Machine-learning estimates (not calculations)

ML-r²SCAN+rVV10 predicts that monoclinic PS in P21/c has a predicted band gap of 2.58 eV.

ML-HSE06 with spin–orbit coupling predicts that InAs0.1875P0.8125/In0.9375Ga0.0625As on InAs(110) (remark: this method failed a lab check) has a valence-band offset (first layer minus the second layer) of -0.23 eV.